# Machine-learning estimates for real and hypothetical materials

Calculations on YPt₃(100) on top of Pt₂Ge(101̄1) with ML-r2SCAN+rVV10 (remark: this method failed a lab check) yield a work of interfacial separation of 3.63 J m-2. Calculations on Pd incorporated on the Ga sublattice (Pd_{Ga}) in Ga₂TeS₂ in #9 (optimal growth conditions for forming the defect) with ML-r2SCAN+rVV10 with HSE06 band edges (remark: further charges may be stable) yield a defect formation enthalpy with the Fermi energy at midgap of 1.91 eV.